# Surrogate-model predictions

Calculations on Ba$_{3}$Ga$_{2}$Sb$_{4}$ in C2/m, No. 12 with ML-r²SCAN+rVV10 yield an ω$_{p}$ of 1.11 eV.

Calculations on Ba$_{4}$SnN$_{4}$ in P-1, No. 2 with ML-r²SCAN, quasi-harmonic to first order yield an average linear CTE at 300 K (r2SCAN) of 12.2 ×10⁻⁶ K⁻¹.

Calculations on YRh$_{5}$ on top of GaN(0001) with ML-DFT-r2SCAN yield an interface energy per unit area of 0.43 J m⁻².

Calculations on Zn$_{5}$Al$_{2}$S$_{8}$ in I-4m2, No. 119 with ML-r²SCAN+rVV10 yield an effective hole mass of 1.17 m_0.

With ML-DFT-r2SCAN, we obtain for TiAl$_{3}$ on top of ZnTe(110) an interface energy per unit area of 1.13 J m⁻².

Calculations on HfFe$_{4}$Ni$_{6}$Po$_{2}$ in Pm, No. 6 with ML-DFT-r2SCAN yield an E$_{f}$ of -0.05 eV per atom.

Calculations on the CuBr (10-12) surface in P6$_{3}$/mmc, No. 194 with ML-r²SCAN+D4 yield an IP of 4.98 eV.

With an ML model of the study of a defect (r²SCAN+rVV10, against HSE06's band edges), we obtain for Ga incorporated on the Bi sublattice (GaBi) in Bi$_{4}$P$_{2}$Se$_{3}$ in P-3m1, No. 164 (remark: further charges may be stable) a defect formation energy (DFE) with E$_{F}$ at the center of the band gap, under defect-favoring growth conditions of 0.83 eV.